Estimated by a model fitted to DFT

| Crystal | Theory | Remark | Work of separation [J/m²] |
|---|---|---|---|
| monoclinic CuAl (112̄) on tetragonal Mo₃B₂ (201) | estimated r2SCAN+rVV10 | - | 4.1 |
| tetragonal CrO₂ (101) on β-Mo₂N (100) | estimated r2SCAN+rVV10 | - | 2.8 |
| cubic CuBr (110) on orthorhombic Au₂O₃ (110) | estimated r2SCAN+rVV10 | - | 1.9 |
| cubic BaSnO₃ (100) on monoclinic As₂Se₃ (010) | estimated r2SCAN+rVV10 | - | 0.4 |
| L12 ThRh₃ (111) on rhombohedral Ga₂O₃ (0001) | estimated r2SCAN+rVV10 | this method failed a lab check: work of separation | 2.1 |
| pyrite-type PdAs₂ (100) on cubic ZrO₂ (111) | estimated r2SCAN+rVV10 | this method failed a lab check: work of separation | 0.7 |
| cubic SrMg (110) on cubic TmAu (110) | estimated r2SCAN+rVV10 | - | 1.6 |
| tetragonal SrNb₄O₆ (001) on 2H-AgAlO₂ (101̄0) | estimated r2SCAN+rVV10 | this method failed a lab check: work of separation | 1.1 |
| cubic DyH₂ (111) on cubic ZnS (111)A | estimated r2SCAN+rVV10 | this method failed a lab check: work of separation | 1.3 |
| cubic YZn (100) on cubic GaAs (100) | estimated r2SCAN+rVV10 | this method failed a lab check: work of separation | 3.1 |
| Fm-3m Co2MnAl(110) on Cmcm ScSi(010) | estimated r2SCAN+rVV10 | - | 3 |
| orthorhombic AlTaO₄ (010) on rhombohedral CaCN₂ (112̄0) | estimated r2SCAN+rVV10 | - | 0.9 |